Estimates for ideal, clean interfaces

| compound | functional | remark | result |
|---|---|---|---|
| Imm2 Cu2SnTe3(010)/R-3c LaAlO3(11-20) interface | surrogate r²SCAN+rVV10 | this method failed a lab check: work of separation | separation work 0.6 J/m² |
| I4/mcm Fe2B(001) on I4/mmm SrO2(001) | surrogate r²SCAN+rVV10 | this method failed a lab check: work of separation | separation work 4.3 J/m² |
| P-3m1 HfSe2(0001) on F-43m CdTe(110) | surrogate r²SCAN+rVV10 | - | separation work 0.2 J/m² |
| P63/mmc Co(10-10)/R-3m RbTmO2(10-14) interface | surrogate r²SCAN+rVV10 | this method failed a lab check: work of separation | separation work 1.1 J/m² |
| P63/mmc Ta2GaC(0001)/Fddd TiSi2(010) interface | surrogate r²SCAN+rVV10 | - | separation work 4.1 J/m² |
| I4/mmm NbGa3(001)/Pmn21 Cu2HgSiS4(010) interface | surrogate r²SCAN+rVV10 | this method failed a lab check: work of separation | separation work 1.2 J/m² |
| Fd-3m LaNi2(100)/Pnma Ru2Si(010) interface | surrogate r²SCAN+rVV10 | - | separation work 3.6 J/m² |
| I4/m Ti4O5(001)/Pm-3m CsHgF3(100) interface | surrogate r²SCAN+rVV10 | this method failed a lab check: work of separation | separation work 3.7 J/m² |
| Ta(110) in contact with LiGaO2(100) | surrogate r²SCAN+rVV10 | this method failed a lab check: a work of adhesion's change between two substrates | ideal work of separation (W_sep) 2.6 J/m² |
| R-3m Sb2Te2Se(0001) on P-3m1 BaMg2P2(0001) | surrogate r²SCAN+rVV10 | - | separation work 0.6 J/m² |
| I4/mmm Hf3Te2(001)/F-43m BN(100) interface | surrogate r²SCAN+rVV10 | this method failed a lab check: work of separation | separation work 0.8 J/m² |
| Fm-3m Ca(100)/Pnma SrHfO3(101) interface | surrogate r²SCAN+rVV10 | this method failed a lab check: work of separation | separation work 1.8 J/m² |
| Fddd TiSi2(111) on P21/c Ba2TiO4(001) | surrogate r²SCAN+rVV10 | this method failed a lab check: work of separation | separation work 1 J/m² |
| Fm-3m Pd(110)/R-3m KHoS2(10-14) interface | surrogate r²SCAN+rVV10 | this method failed a lab check: work of separation | separation work 1.9 J/m² |
| P42/mnm RuO2(101)/P42/mnm TiO2(101) interface | surrogate r²SCAN+rVV10 | this method failed a lab check: work of separation | separation work 3 J/m² |
| I4/mcm Zr2Ni(101)/Pnma BaCu2Se2(001) interface | surrogate r²SCAN+rVV10 | this method failed a lab check: work of separation | separation work 3 J/m² |
| Fm-3m Pd(100) on R-3m RbDyO2(10-11) | surrogate r²SCAN+rVV10 | this method failed a lab check: work of separation | separation work 1 J/m² |
| P213 PdGa(100)/Im-3m Li(100) interface | surrogate r²SCAN+rVV10 | - | separation work 2.1 J/m² |
| Fm-3m Au(110)/Pm-3m ScPt(110) interface | surrogate r²SCAN+rVV10 | - | separation work 2.8 J/m² |
| Pm-3m LaSn3(110)/Fm-3m La(111) interface | surrogate r²SCAN+rVV10 | - | separation work 2.3 J/m² |
| Fm-3m Rh(111)/P63/mmc LiNbO2(0001) interface | surrogate r²SCAN+rVV10 | this method failed a lab check: work of separation | separation work 1.2 J/m² |
| Im-3m K(100) on Pnma NaMgF3(101) | surrogate r²SCAN+rVV10 | this method failed a lab check: work of separation | separation work 0.3 J/m² |
| Fm-3m DyH2(111)/Pnnm Zr2Se(010) interface | surrogate r²SCAN+rVV10 | - | separation work 1.8 J/m² |
| R-3m Ti8C5(01-12)/P-6m2 TaN(10-10) interface | surrogate r²SCAN+rVV10 | - | separation work 2.4 J/m² |